Surrogate-model predictions

{"formula": "c-BN(110)/monoclinic SrBi₂O₄(100) interface", "xc": "estimated r2SCAN+rVV10", "work of separation W_sep [J/m²]": 0.82}
{"formula": "hexagonal Hf(101̄1)/orthorhombic ScGe₂(021) interface", "xc": "estimated r2SCAN+rVV10", "work of separation W_sep [J/m²]": 3.39}
{"formula": "monoclinic Ta₂Te₃(201̄)/hexagonal TiSe(101̄0) interface", "xc": "estimated r2SCAN+rVV10", "work of separation W_sep [J/m²]": 0.35}
{"formula": "hexagonal Ru(101̄0)/cubic InP(110) interface", "xc": "estimated r2SCAN+rVV10", "remark": "this method failed a lab check: work of separation", "work of separation W_sep [J/m²]": 2.95}
{"formula": "cubic ZrIr₃(100)/spinel MgIn₂S₄(100) interface", "xc": "estimated r2SCAN+rVV10", "remark": "this method failed a lab check: work of separation", "work of separation W_sep [J/m²]": 2.52}
{"formula": "Pnma Cr3C2(001) on Fd-3m ZnRh2O4(100)", "xc": "estimated r2SCAN+rVV10", "remark": "this method failed a lab check: work of separation", "work of separation W_sep [J/m²]": 4.03}
{"formula": "Pnma Ru2Si(010) on Fm-3m Al(111)", "xc": "estimated r2SCAN+rVV10", "work of separation W_sep [J/m²]": 3.86}
{"formula": "P63/mmc Re(0001) on Fm-3m BaO(100)", "xc": "estimated r2SCAN+rVV10", "remark": "this method failed a lab check: work of separation", "work of separation W_sep [J/m²]": 1.08}
{"formula": "hexagonal SrPd₅(0001)/rhombohedral Bi(0001) interface", "xc": "estimated r2SCAN+rVV10", "work of separation W_sep [J/m²]": 2.03}
{"formula": "Fm-3m CaSe(100) on I-42m Ag2BaGeS4(001)", "xc": "estimated r2SCAN+rVV10", "work of separation W_sep [J/m²]": 0.41}
{"formula": "R-3m KHoS2(10-14) on I4/mmm La2O2Te(102)", "xc": "estimated r2SCAN+rVV10", "work of separation W_sep [J/m²]": 0.87}
{"formula": "P4/mmm FePt(101) on Fddd TiSi2(111)", "xc": "estimated r2SCAN+rVV10", "work of separation W_sep [J/m²]": 3.19}
{"formula": "Pd(111) on CaWO₄(001)", "xc": "estimated r2SCAN+rVV10", "remark": "this method failed a lab check: a work of adhesion's change between two substrates", "work of separation W_sep [J/m²]": 0.7}
{"formula": "fcc Al(111)/antifluorite Ir₂P(110) interface", "xc": "estimated r2SCAN+rVV10", "work of separation W_sep [J/m²]": 3.64}
{"formula": "P-3m1 Co2AlSi2(0001) on C2/m Y2Si2O7(010)", "xc": "estimated r2SCAN+rVV10", "remark": "this method failed a lab check: work of separation", "work of separation W_sep [J/m²]": 0.88}
{"formula": "hexagonal Pd₂Si(0001)/orthorhombic Ba₃P₄(110) interface", "xc": "estimated r2SCAN+rVV10", "remark": "this method failed a lab check: work of separation", "work of separation W_sep [J/m²]": 1.42}
{"formula": "L12 CuAu₃(111)/hexagonal Nb₃S₄(101̄0) interface", "xc": "estimated r2SCAN+rVV10", "work of separation W_sep [J/m²]": 1.63}
{"formula": "rutile IrO₂(101)/trigonal SrMg₂As₂(101̄1) interface", "xc": "estimated r2SCAN+rVV10", "remark": "this method failed a lab check: work of separation", "work of separation W_sep [J/m²]": 1.71}
{"formula": "Pnma NiSi(001) on I4/mcm Fe2B(001)", "xc": "estimated r2SCAN+rVV10", "work of separation W_sep [J/m²]": 3.91}
{"formula": "CrB-type TaB(001)/orthorhombic Na₂PtO₂(001) interface", "xc": "estimated r2SCAN+rVV10", "remark": "this method failed a lab check: work of separation", "work of separation W_sep [J/m²]": 1.78}
{"formula": "I-4 ZnGa2S4(100) on P-31m CaSb2O6(10-12)", "xc": "estimated r2SCAN+rVV10", "work of separation W_sep [J/m²]": 0.96}
{"formula": "B2 TbMg(110)/orthorhombic SiS₂(110) interface", "xc": "estimated r2SCAN+rVV10", "remark": "this method failed a lab check: work of separation", "work of separation W_sep [J/m²]": 1.4}
{"formula": "cubic LaSb(100)/trigonal HfS₂(0001) interface", "xc": "estimated r2SCAN+rVV10", "remark": "this method failed a lab check: work of separation", "work of separation W_sep [J/m²]": 0.52}
{"formula": "orthorhombic LaYO₃(100)/orthorhombic Ag₂SO₄(011) interface", "xc": "estimated r2SCAN+rVV10", "work of separation W_sep [J/m²]": 1.37}
{"formula": "P63/mmc AuSn(10-10) on Pnma YCuS2(100)", "xc": "estimated r2SCAN+rVV10", "remark": "this method failed a lab check: work of separation", "work of separation W_sep [J/m²]": 0.57}
{"formula": "tetragonal SrGa₄(112)/AlB2-type YSi₂(101̄0) interface", "xc": "estimated r2SCAN+rVV10", "work of separation W_sep [J/m²]": 1.47}
{"formula": "orthorhombic PtSi(011)/monoclinic Ni₅Ge₃(110) interface", "xc": "estimated r2SCAN+rVV10", "work of separation W_sep [J/m²]": 3.03}
{"formula": "Os(0001) on LaGaO3(120) (orthorhombic perovskite structure)", "xc": "estimated r2SCAN+rVV10", "remark": "this method failed a lab check: a work of adhesion's change between two substrates", "work of separation W_sep [J/m²]": 1.46}
{"formula": "tetragonal WB(001)/trigonal HfS₂(0001) interface", "xc": "estimated r2SCAN+rVV10", "remark": "this method failed a lab check: work of separation", "work of separation W_sep [J/m²]": 0.64}
{"formula": "Fm-3m Pd(100) on Cmcm NbB(010)", "xc": "estimated r2SCAN+rVV10", "work of separation W_sep [J/m²]": 4.99}
{"formula": "orthorhombic ZrGe₂(010)/cubic YbHg(111) interface", "xc": "estimated r2SCAN+rVV10", "work of separation W_sep [J/m²]": 2.02}
{"formula": "cubic Ge(100)/perovskite SrBiO₃(010) interface", "xc": "estimated r2SCAN+rVV10", "work of separation W_sep [J/m²]": 1.94}